Surrogate-model predictions for known or invented materials:

1. In₀.₄₃₇₅Ga₀.₅₆₂₅As/In₀.₂₅Al₀.₃₇₅Ga₀.₃₇₅As heterojunction, (001) orientation, at the in-plane lattice constant of InAs: ML-HSE06+SOC (remark: this method failed a lab check) hole barrier from the first layer into the second 0.12 eV
2. In₀.₂₅Ga₀.₇₅Sb/In₀.₁₂₅Al₀.₈₇₅Sb heterojunction, (001) orientation, at the in-plane lattice constant of GaSb: ML-HSE06+SOC (remark: this method failed a lab check) hole barrier from the first layer into the second 0.42 eV
3. In₀.₂₅Ga₀.₇₅Sb/Hg₀.₅Zn₀.₁₈₇₅Mg₀.₃₁₂₅S₀.₁₈₇₅Se₀.₈₁₂₅ heterojunction, (001) orientation, at the in-plane lattice constant of InAs: ML-HSE06+SOC (remark: this method failed a lab check) hole barrier from the first layer into the second 1.34 eV
4. In₀.₃₁₂₅Al₀.₆₈₇₅As/In₀.₃₁₂₅Ga₀.₆₈₇₅As heterojunction, (001) orientation, at the in-plane lattice constant of GaAs₀.₂₅Sb₀.₇₅: ML-HSE06+SOC (remark: this method failed a lab check) hole barrier from the first layer into the second -0.36 eV
5. Al0.6875Ga0.3125N/In0.25Ga0.75N on GaN(0001): ML-HSE06+SOC (remark: this method failed a lab check) hole barrier from the first layer into the second -0.68 eV
6. AlAs0.5625P0.4375/ZnS0.6875Te0.3125 on GaAs0.1875P0.8125(001): ML-HSE06+SOC (remark: this method failed a lab check) hole barrier from the first layer into the second -0.15 eV
7. In₀.₁₂₅Ga₀.₈₇₅As₀.₁₂₅Sb₀.₈₇₅/GaAs₀.₁₈₇₅Sb₀.₈₁₂₅ heterojunction, (001) orientation, at the in-plane lattice constant of InAs₀.₆₂₅P₀.₃₇₅: ML-HSE06+SOC (remark: this method failed a lab check) hole barrier from the first layer into the second 0.10 eV
8. Ge/In₀.₁₂₅Al₀.₃₁₂₅Ga₀.₅₆₂₅P₀.₈₇₅Sb₀.₁₂₅ heterojunction, (110) orientation, at the in-plane lattice constant of Si₀.₇₅Ge₀.₂₅: ML-HSE06+SOC (remark: this method failed a lab check) hole barrier from the first layer into the second 0.95 eV
9. Cd₀.₅Mg₀.₅S₀.₆₈₇₅Te₀.₃₁₂₅/In₀.₇₅Ga₀.₂₅As heterojunction, (001) orientation, at the in-plane lattice constant of In₀.₃₁₂₅Ga₀.₆₈₇₅Sb: ML-HSE06+SOC (remark: this method failed a lab check) hole barrier from the first layer into the second -0.81 eV
10. AlP₀.₀₆₂₅Sb₀.₉₃₇₅/InAs₀.₇₅P₀.₂₅ heterojunction, (110) orientation, at the in-plane lattice constant of InAs: ML-HSE06+SOC (remark: this method failed a lab check) hole barrier from the first layer into the second 0.29 eV
11. In₀.₄₃₇₅Ga₀.₅₆₂₅As₀.₉₃₇₅Sb₀.₀₆₂₅/MgSe₀.₂₅Te₀.₇₅ heterojunction, (001) orientation, at the in-plane lattice constant of CdTe: ML-HSE06+SOC (remark: this method failed a lab check) hole barrier from the first layer into the second 1.20 eV
12. Si₀.₂₁₈₇₅Ge₀.₇₈₁₂₅/GaAs₀.₄₃₇₅Sb₀.₅₆₂₅ heterojunction, (110) orientation, at the in-plane lattice constant of Ge: ML-HSE06+SOC (remark: this method failed a lab check) hole barrier from the first layer into the second -0.29 eV
13. Al₀.₆₈₇₅Ga₀.₃₁₂₅P/Hg₀.₀₆₂₅Mg₀.₉₃₇₅S heterojunction, (001) orientation, at the in-plane lattice constant of GaP: ML-HSE06+SOC (remark: this method failed a lab check) hole barrier from the first layer into the second 1.40 eV
14. Ga₀.₈₇₅Al₀.₁₂₅Sb/InP₀.₁₂₅Sb₀.₈₇₅ heterojunction, (001) orientation, at the in-plane lattice constant of GaSb: ML-HSE06+SOC (remark: this method failed a lab check) hole barrier from the first layer into the second -0.24 eV
15. In₀.₁₈₇₅Ga₀.₈₁₂₅P/AlP₀.₉₃₇₅Sb₀.₀₆₂₅ heterojunction, (001) orientation, at the in-plane lattice constant of GaAs: ML-HSE06+SOC (remark: this method failed a lab check) hole barrier from the first layer into the second 0.29 eV
16. Cd₀.₃₇₅Zn₀.₆₂₅S/Cd₀.₆₈₇₅Mg₀.₃₁₂₅Te heterojunction, (001) orientation, at the in-plane lattice constant of In₀.₈₇₅Ga₀.₁₂₅Sb: ML-HSE06+SOC (remark: this method failed a lab check) hole barrier from the first layer into the second -0.35 eV
17. InP/Al₀.₅Ga₀.₅As heterojunction, (001) orientation, at the in-plane lattice constant of In₀.₃₇₅Al₀.₆₂₅As: ML-HSE06+SOC (remark: this method failed a lab check) hole barrier from the first layer into the second -0.25 eV
18. GaAs₀.₈₁₂₅P₀.₁₈₇₅/In₀.₂₅Ga₀.₇₅As heterojunction, (110) orientation, at the in-plane lattice constant of GaP: ML-HSE06+SOC (remark: this method failed a lab check) hole barrier from the first layer into the second -0.25 eV
19. In₀.₇₅Ga₀.₂₅As₀.₇₅Sb₀.₂₅/AlAs₀.₁₂₅Sb₀.₈₇₅ heterojunction, (001) orientation, at the in-plane lattice constant of GaSb: ML-HSE06+SOC (remark: this method failed a lab check) hole barrier from the first layer into the second 0.11 eV
20. AlAs₀.₆₈₇₅Sb₀.₃₁₂₅/GaSb heterojunction, (001) orientation, at the in-plane lattice constant of AlAs: ML-HSE06+SOC (remark: this method failed a lab check) hole barrier from the first layer into the second -1.12 eV
21. In0.1875Al0.8125As/MgSe on InP(001): ML-HSE06+SOC (remark: this method failed a lab check) hole barrier from the first layer into the second 1.64 eV
22. Ge/Al₀.₆₈₇₅Ga₀.₃₁₂₅As heterojunction, (001) orientation, at the in-plane lattice constant of In₀.₁₈₇₅Al₀.₈₁₂₅P: ML-HSE06+SOC (remark: this method failed a lab check) hole barrier from the first layer into the second 1.06 eV
23. AlP₀.₆₂₅Sb₀.₃₇₅/AlP₀.₇₅Sb₀.₂₅ heterojunction, (001) orientation, at the in-plane lattice constant of InAs: ML-HSE06+SOC (remark: this method failed a lab check) hole barrier from the first layer into the second 0.05 eV
24. InP/In₀.₈₁₂₅Ga₀.₁₈₇₅As₀.₆₈₇₅P₀.₃₁₂₅ heterojunction, (001) orientation, at the in-plane lattice constant of GaAs: ML-HSE06+SOC (remark: this method failed a lab check) hole barrier from the first layer into the second -0.41 eV
25. In₀.₇₅Ga₀.₂₅As/In₀.₃₇₅Al₀.₆₂₅As₀.₇₅P₀.₂₅ heterojunction, (001) orientation, at the in-plane lattice constant of In₀.₀₆₂₅Al₀.₉₃₇₅As: ML-HSE06+SOC (remark: this method failed a lab check) hole barrier from the first layer into the second 0.57 eV
26. GaAs₀.₇₅P₀.₂₅/In₀.₄₃₇₅Ga₀.₅₆₂₅P heterojunction, (001) orientation, at the in-plane lattice constant of GaAs: ML-HSE06+SOC (remark: this method failed a lab check) hole barrier from the first layer into the second 0.39 eV
27. Al₀.₈₁₂₅Ga₀.₁₈₇₅As/In₀.₁₈₇₅Ga₀.₈₁₂₅As₀.₅₆₂₅Sb₀.₄₃₇₅ heterojunction, (001) orientation, at the in-plane lattice constant of In₀.₈₇₅Al₀.₁₂₅As: ML-HSE06+SOC (remark: this method failed a lab check) hole barrier from the first layer into the second -0.55 eV
28. Si₀.₈₄₃₇₅Ge₀.₁₂₅Sn₀.₀₃₁₂₅/GaAs₀.₆₂₅P₀.₃₇₅ heterojunction, (001) orientation, at the in-plane lattice constant of Si₀.₈₇₅Ge₀.₁₂₅: ML-HSE06+SOC (remark: this method failed a lab check) hole barrier from the first layer into the second -0.05 eV
29. In₀.₅Al₀.₀₆₂₅Ga₀.₄₃₇₅As/Cd₀.₅Mg₀.₅S₀.₄₃₇₅Se₀.₅₆₂₅ heterojunction, (001) orientation, at the in-plane lattice constant of Zn₀.₃₇₅Cd₀.₆₂₅Se: ML-HSE06+SOC (remark: this method failed a lab check) hole barrier from the first layer into the second 1.45 eV
30. InAs0.375P0.625/GaAs0.25Sb0.75 on Al0.6875Ga0.3125Sb(110): ML-HSE06+SOC (remark: this method failed a lab check) hole barrier from the first layer into the second -0.66 eV
31. GaSb/In₀.₁₈₇₅Al₀.₃₇₅Ga₀.₄₃₇₅Sb heterojunction, (001) orientation, at the in-plane lattice constant of InAs: ML-HSE06+SOC (remark: this method failed a lab check) hole barrier from the first layer into the second 0.09 eV
32. Ge/Si₀.₈₄₃₇₅Ge₀.₁₅₆₂₅ heterojunction, (110) orientation, at the in-plane lattice constant of Si₀.₉₆₈₇₅Sn₀.₀₃₁₂₅: ML-HSE06+SOC (remark: this method failed a lab check) hole barrier from the first layer into the second 0.91 eV